ML estimates for known or invented materials.

At the ML-r²SCAN+rVV10 level, amorphous Sb41Ge10As6Si43 (remark: a learned potential made the glass) shows a density of 4.78 g/cm³. At the ML-r²SCAN+rVV10 level, amorphous Al0.47Zr0.26Hf0.22Y0.05O1.29N0.3 (remark: a learned potential made the glass) shows a density of 5.62 g/cm³. According to ML-r²SCAN+rVV10, amorphous Ti67Sr33 oxide (remark: a learned potential made the glass) has a density of 4.10 g/cm³. According to ML-r²SCAN+rVV10, amorphous ZnO-In2O3-Ga2O3-Al2O3 (16.9 mol% In2O3, 13.5 mol% Ga2O3 and 4.7 mol% Al2O3, balance ZnO) (remark: a learned potential made the glass) has a density of 5.69 g/cm³. At the ML-r²SCAN+rVV10 level, amorphous Al59Zr26W15 oxide (remark: a learned potential made the glass) shows a density of 4.64 g/cm³. According to ML-r²SCAN+rVV10, amorphous Zr0.52Al0.29Ti0.11Y0.08O1.58N0.16 (remark: a learned potential made the glass) has a density of 4.78 g/cm³. According to ML-r2SCAN meta-GGA, amorphous Co51B21Zr16Si12 (remark: a learned potential made the glass) has a density of 7.31 g/cm³. According to ML-r²SCAN+rVV10, amorphous Si0.71Zr0.29O2 (remark: a learned potential made the glass) has a density of 3.01 g/cm³. At the ML-r²SCAN+rVV10 level, amorphous In2O3-GeO2-SnO2-Ga2O3 (28.2 mol% SnO2, 21.5 mol% In2O3 and 12.8 mol% Ga2O3, balance GeO2) (remark: a learned potential made the glass) shows a density of 5.87 g/cm³. At the ML-r²SCAN+rVV10 level, amorphous Ge25As23Te38Se14 (remark: a learned potential made the glass) shows a density of 5.06 g/cm³. According to ML-r²SCAN+rVV10, amorphous Te60Zr29In11 (remark: a learned potential made the glass) has a density of 5.74 g/cm³. According to ML-r²SCAN+rVV10, amorphous Al69Ba18Si13 oxynitride with 34% N (remark: a learned potential made the glass) has a density of 3.65 g/cm³. According to ML-r²SCAN+rVV10, amorphous As72Ge28 (remark: a learned potential made the glass) has a density of 4.90 g/cm³. At the ML-r²SCAN+rVV10 level, amorphous MgO-ZnO-Lu2O3 (37.9 mol% ZnO and 2.6 mol% Lu2O3, balance MgO) (remark: a learned potential made the glass) shows a density of 4.39 g/cm³. At the ML-r²SCAN+rVV10 level, amorphous Ta2O5-Nb2O5-SrO (33.3 mol% SrO and 25 mol% Nb2O5, balance Ta2O5) (remark: a learned potential made the glass) shows a density of 6.13 g/cm³. At the ML-r²SCAN+rVV10 level, amorphous Ti72Fe28 oxide (remark: a learned potential made the glass) shows a density of 4.21 g/cm³.